Machine-learning estimates, not calculations

alpha-quartz SiO2 (P3221), Ge on Si's site next to interstitial Li
functional: estimated HSE06
remark: shallow levels aren't counted
(+/−) charge transition level above the VBM: 5.45 eV

monoclinic ZrO₂, Ba-Si pair (Ba_Zr–Si_Zr)
functional: ML-predicted HSE06
remark: shallow levels aren't counted
(0/2−) charge transition level above the VBM: 1.89 eV

ferroelectric orthorhombic HfO₂, B-O pair (B_Hf–O_Hf)
functional: ML-HSE06
remark: shallow levels aren't counted
(6−/7−) charge transition level above the VBM: 5.83 eV

monoclinic Ga₂O₃, vacancy-Ga pair (V_O–Gaᵢ)
functional: estimated HSE06
remark: shallow levels aren't counted
(+/−) charge transition level above the VBM: 4.18 eV

Ge, B-Li pair (B_Ge–Li_Ge)
functional: ML-estimated HSE06
remark: shallow levels aren't counted
(0/−) charge transition level above the VBM: 0.02 eV

ZnO, vacancy-Be pair (V_Zn–Beᵢ)
functional: ML-HSE06
remark: shallow levels aren't counted
(+/0) charge transition level above the VBM: 0.16 eV

zinc-blende SiGe, In-K pair (In_Si–K_Ge), modeled as an ordered alloy
functional: ML-predicted HSE06
remark: shallow levels aren't counted
(0/−) charge transition level above the VBM: 0.65 eV

AlN, As-H pair (As_N–Hᵢ)
functional: ML-predicted HSE06
remark: shallow levels aren't counted
(2+/+) charge transition level above the VBM: 0.51 eV